Surrogate-model predictions

| crystal | theory | remark | work of separation W_sep [J/m^2] |
|---|---|---|---|
| P-31m InSiTe3(0001) on P63/m Ba4Ta2O9(0001) | surrogate r²SCAN+rVV10 | - | 0.42 |
| rhombohedral MoS2(0001) on a Ge(110) substrate | surrogate r²SCAN+rVV10 | - | 0.29 |
| Ca3GeO(011) on a SnSe2(0001) substrate | surrogate r²SCAN+rVV10 | - | 1.67 |
| Pt2Si(101) on a NbB2(0001) substrate | surrogate r²SCAN+rVV10 | - | 4.2 |
| Fm-3m KBr(100) on P42/nmc ZrO2(001) | surrogate r²SCAN+rVV10 | - | 0.28 |
| MoP(10-11) on an YbSi2(11-20) substrate | surrogate r²SCAN+rVV10 | - | 2.73 |
| Mg3Nb6O11(0001) on a FeAs2(001) substrate | surrogate r²SCAN+rVV10 | - | 1.43 |
| PtCoO2(0001) on a ZnSe(110) substrate | surrogate r²SCAN+rVV10 | this method failed a lab check: work of separation | 2.59 |
| Bi(01-15) on a LuRh2(111) substrate | surrogate r²SCAN+rVV10 | - | 1.96 |
| BaNb4O6(001) on a HfC(100) substrate | surrogate r²SCAN+rVV10 | - | 1.22 |
| rock salt-structured ScN(001)/RuAl(110) interface | surrogate r²SCAN+rVV10 | this method failed its lab check | 1.77 |
| P6/mmm TaB2(0001) on R-3m RbErO2(0001) | surrogate r²SCAN+rVV10 | this method failed a lab check: work of separation | 0.53 |
| P4/mmm NbRu(110) on Fm-3m Rh(100) | surrogate r²SCAN+rVV10 | - | 6.13 |
| Li2PdO2(001) on a MgO(100) substrate | surrogate r²SCAN+rVV10 | - | 1.07 |
| C2/m Ni3Sn4(001) on Fm-3m KF(100) | surrogate r²SCAN+rVV10 | this method failed a lab check: work of separation | 0.3 |
| Y3Ge4(001) on a Mo3Te4(10-11) substrate | surrogate r²SCAN+rVV10 | - | 1.17 |
| In(110) on a Na2S(111) substrate | surrogate r²SCAN+rVV10 | this method failed a lab check: work of separation | 0.37 |
| P63/mmc Pt2B(0001) on Fm-3m KCl(100) | surrogate r²SCAN+rVV10 | this method failed a lab check: work of separation | 0.52 |
| P6/mmm HfB2(11-20) on R-3m Pt2Te3(0001) | surrogate r²SCAN+rVV10 | - | 1.42 |
| Zr3AlN(010) on a LaRh2(110) substrate | surrogate r²SCAN+rVV10 | - | 4.07 |
| VIr3(111) on a ThOS(001) substrate | surrogate r²SCAN+rVV10 | this method failed a lab check: work of separation | 1.99 |
| CoSn(10-10) on an Y5Si3(10-10) substrate | surrogate r²SCAN+rVV10 | - | 2.79 |
| KLaS2(10-11) on an AlPO4(0001) substrate | surrogate r²SCAN+rVV10 | - | 0.89 |
| bcc W(111) on a ZnTe(111)A substrate | surrogate r²SCAN+rVV10 | this method failed a lab check: work of separation | 2.17 |